Approximate values from a learned model for known or invented materials (not calculations)

1. interface between Pb(001) and SnO2-ended cubic perovskite-type BaSnO3(001): ML-r2SCAN+rVV10 (remark: this method failed a lab check) separation work 0.86 J m⁻²
2. cubic PbS(110)/hexagonal Zr2InN(0001) interface, lattice match 2: ML-r2SCAN+rVV10 (remark: this method failed a lab check) ideal work of separation (W_sep) 3.07 J m⁻²
3. Na3AgO in Pm-3m, #221: ML-HSE06 ΔEf -0.57 eV/atom
4. platinum (Pt) in P63/mmc, #194, dilute-limit W incorporation: ML-r2SCAN impurity solution energy relative to its pure element -1.77 eV
5. Sr3Nb2O8 in R-3m, #166: ML-DD-RSH-CAM with spin-orbit coupling predicted electronic band gap 7.57 eV
6. cubic strontium magnesium molybdate: ML-r2SCAN+U ΔEf -2.90 eV/atom
7. rhombohedral Sb(0001)/rhombohedral Zr3O(0001) interface: ML-r2SCAN+rVV10 (remark: this method failed a lab check) ideal work of separation (W_sep) 2.26 J m⁻²
8. (1 3 0) ZrNiGa2 surface in Cmcm, #63: ML-r2SCAN surface energy σ 1.66 J m⁻²
9. Fe65La21Y14 glass (at.%): ML-r2SCAN (remark: a learned potential made the glass; the modulus is about 15% above a fully relaxed glass's) Young's modulus of elasticity 55 GPa
10. Na5Lu5Ge2Pb3Cl30 in P-31c: ML-r2SCAN+U+rVV10 electron effective mass 2.35 mₑ
11. BaHg2Sn2 in P4/nmm, #129: ML-r2SCAN bulk modulus B0 45.5 GPa
12. Al0.5625Ga0.4375P/Si0.9375Ge0.0625 heterojunction, pseudomorphic on Ge(110): ML-HSE06 with spin–orbit coupling (remark: this method failed a lab check) valence-band edge of Al0.5625Ga0.4375P above that of Si0.9375Ge0.0625 -0.59 eV
13. (SiO2)0.925(Y2O3)0.075 glass: ML-r2SCAN (remark: a learned potential made the glass) formation energy E_f -3.02 eV/atom
14. Hf2Nb15Ga4Ni2Rh2 in P21/c: ML-r2SCAN predicted electronic band gap 0.00 eV
15. (1 0 1) CrB-type manganese monoboride surface: ML-PBEsol electron work function 5.13 eV
16. tetragonal TiAl3(001)/cubic PbSe(100) interface: ML-r2SCAN+rVV10 with HSE06 band edges (remark: this method failed a lab check) φBn -0.10 eV
17. Al4C2SeS in I-4, N on S's site: ML-HSE06 (remark: further charges may be stable) transition level ε(-/0) measured from the VBM 0.31 eV
18. ML SnS2 supported on Mo(111): ML-r2SCAN+rVV10 with HSE06 band edges (remark: this method failed a lab check) φBn 0.77 eV
19. Zn2Ni11O13 in Immm, #71: ML-HSE06 optical dielectric constant 4.83
20. In5Po2Te6Se2 in C2/m, #12: ML-r2SCAN mean linear CTE at 300 K 13.9 ppm/°C
21. tetragonal NbAs(101)/cubic GaP(110) interface: ML-r2SCAN+rVV10 with HSE06 band edges (remark: this method failed a lab check) φBn 1.14 eV
22. Sb27Se73 glass (at.%): ML-HSE06 (remark: a learned potential made the glass) predicted Eg excluding tail states 1.38 eV
23. Sc2Te3 in C2/m: ML-r2SCAN+rVV10 (remark: without LO-TO splitting) top zone-centre optical mode 259 cm⁻¹
24. ML SnO supported on Cu(111): ML-r2SCAN+rVV10 with HSE06 band edges (remark: this method failed a lab check) φBn 1.47 eV
25. (1 0 1) Rh2S surface in Pnma, #62: ML-RPBE RPBE adsorption energy of H -0.27 eV
26. orthorhombic CuTe(001)/cubic Cu2O(111) interface: ML-r2SCAN+rVV10 with HSE06 band edges (remark: this method failed a lab check) φBn 1.15 eV
27. (1 0 0) HfBeB2 surface in Pnma, #62: ML-r2SCAN surface energy σ 2.93 J m⁻²
28. amorphous Hf98Zr2 oxynitride with 32% N: ML-r2SCAN (remark: a learned potential made the glass) static relative permittivity 23.4
29. La4Ti6ZnSn3Pd28Pt2 in P-6m2, #187: ML-r2SCAN Drude plasma frequency 2.25 eV
30. Ge16Si16As33Se35 glass (at.%): ML-r2SCAN with HSE06's shift (remark: a learned potential made the glass; this method failed a lab check) predicted Tauc optical gap 1.27 eV
31. In32CP31 in P-43m, #215: ML-HSE06 predicted electronic band gap 0.00 eV
32. Ba2Ir(OH)8 in P21/c, #14: ML-r2SCAN electron effective mass 19.2 mₑ